Q: What does ML-r2SCAN with HSE06 band edges give for ScNiGa2 on InAs(001) (remark: this method failed a lab check)?
A: The Schottky barrier to the conduction band is -0.53 eV.

Task: estimate the ML-DFT (r2SCAN) result for 35.9Al2O3-59.2SiO2-4.9Ta2O5 glass (mol%) (remark: a learned potential made the glass).
Answer: estimated Eg (with band tails) 4.18 eV

Q: What does ML-r2SCAN with HSE06 band edges give for the TaPt2/SiGe(100) metal-semiconductor junction (remark: this method failed a lab check)?
A: The Schottky barrier to the conduction band is 0.77 eV.

Q: What does ML-r2SCAN+rVV10 give for amorphous La47Hf34Pb19 oxide (remark: a learned potential made the glass)?
A: The Young's modulus is 79 GPa.

Q: What does ML-r2SCAN, quasi-harmonic to first order give for SrLa7Al7O27 (#167)?
A: The mean linear thermal expansion coefficient at 300 K from r2SCAN is 9.2 10⁻⁶/K.

Task: estimate the ML-DFT (r2SCAN) result for paired Co-on-Gd and Gd-on-Co antisites in GdCo3Ni2 (#160) (charge: 0).
Answer: close anti-site pair energy 1.95 eV

Task: estimate the ML-DFT (r2SCAN) result for Bi3SbSe2 (#15).
Answer: incompressibility 50.0 GPa

Task: estimate the ML-r2SCAN with HSE06's shift result for amorphous As5Te70S25 (remark: a learned potential made the glass; this method failed a lab check).
Answer: estimated Tauc optical gap 0.59 eV

Task: estimate the ML-r2SCAN with HSE06 band edges result for Au2Pb on Si(111) (remark: this method failed a lab check).
Answer: Schottky barrier to the conduction band 0.75 eV

Q: What does ML-r2SCAN+rVV10 give for Fm-3m LiBr(100) on Pm-3m SrTiO3(110), fit 2 (remark: this method failed a lab check)?
A: The ideal work of separation (W_sep) is 0.68 J m-2.

Q: What does ML-DFT (r2SCAN) give for Sn solute in Ru at 900 K?
A: The Gibbs free energy of grain boundary segregation is -0.68 eV.

Q: What does ML-DFT (r2SCAN) give for the (11-20) surface of Fe3Pd (R-3m)?
A: The electron work function is 4.61 eV.

Q: What does ML-DFT (r2SCAN) give for SrRhAgF (#129)?
A: The free-carrier plasma frequency is 3.84 eV.

Task: estimate the ML-DFT (r2SCAN) result for SrLi2AlCr2GeTe6 (#9).
Answer: formation energy from the elements -0.75 eV per atom

Q: What does ML-r2SCAN on a learned potential's paths give for Zr vacancy hopping in ZrTa6Nb2GaW (#6) (path: the easiest)?
A: The migration barrier is 1.25 eV.

Task: estimate the ML-DFT (r2SCAN) result for LaNiGa (#44).
Answer: rigidity modulus 23.5 GPa

Task: estimate the ML-r2SCAN with hybrid band edges result for an a-La0.7Sm0.3O1.5/1L WSe2 gate stack (remark: a learned potential made the glass; this method failed a lab check; 4f levels left out).
Answer: conduction-band offset (La0.7Sm0.3O1.5 minus WSe2) 2.97 eV

Q: What does ML-r2SCAN+rVV10 give for 86Ta2O5-9Bi2O3-5Al2O3 glass (mol%) (remark: a learned potential made the glass)?
A: The Young's modulus is 87 GPa.

Task: estimate the ML model of a learned potential result for Si0.75La0.25O1.25N0.417 glass.
Answer: density ρ 3.66 g/cm^3

Task: estimate the ML-DFT (r2SCAN) result for MgAu3Sb5 (P63/mcm).
Answer: estimated electronic band gap 0.00 eV

Q: What does ML-HSE06 with spin–orbit coupling give for the In0.25Ga0.75As0.1875Sb0.8125/In0.5Ga0.5As0.4375Sb0.5625 interface, strained to InP (001) (remark: this method failed a lab check)?
A: The valence-band offset (In0.25Ga0.75As0.1875Sb0.8125 minus In0.5Ga0.5As0.4375Sb0.5625) is 0.17 eV.

Q: What does ML-hybrid DFT (HSE06) give for Cs4ZrTaNi2S8 (#1)?
A: The estimated electronic band gap is 2.14 eV.

Task: estimate the ML-r2SCAN with HSE06 band edges result for the HfZn2/AlN(10-10) metal-semiconductor junction (remark: this method failed a lab check).
Answer: Schottky barrier to the conduction band 2.54 eV

Task: estimate the ML-r2SCAN with HSE06 band edges result for the IrSi/GaN(000-1) metal-semiconductor junction (remark: this method failed a lab check).
Answer: Schottky barrier to the conduction band 0.58 eV

Q: What does ML-r2SCAN+rVV10 with HSE06 band edges give for the ZrTe2/1L HfS2 junction (remark: this method failed a lab check)?
A: The Schottky barrier to the conduction band is 0.29 eV.

Q: What does ML-r2SCAN+rVV10 with HSE06 band edges give for chalcopyrite CaGeN2(001) with a fcc Al(100) overlayer (remark: this method failed a lab check)?
A: The Schottky barrier to the conduction band is 1.88 eV.

Q: What does ML-DFT (r2SCAN) give for Ca4Cu3Cd2N5 (#194)?
A: The estimated electronic band gap is 0.09 eV.

Q: What does ML-r2SCAN+rVV10 with HSE06 band edges give for an In monovacancy in AgMgInTe3 (#8) (growth conditions giving the lowest defect formation energy) (remark: further charges may be stable)?
A: The defect formation energy E^f for a mid-gap Fermi level is 1.60 eV.

Task: estimate the ML-hybrid DFT (HSE06) result for KOsF8 (#129).
Answer: estimated electronic band gap 2.81 eV

Q: What does ML-DFT (PBEsol) give for MnCu2Fe (#225)?
A: The estimated electronic band gap is 0.00 eV.

Task: estimate the ML-DFT (r2SCAN) result for Nb5In2 (#139).
Answer: estimated electronic band gap 0.00 eV

Q: What does an ML model of the study of adsorption in HSE06 (starting from r2SCAN's structures) give for the ZrZn2Ge(111) surface (#123)?
A: The adsorption energy E_ads of CO calculated with the HSE06 hybrid functional is -1.25 eV.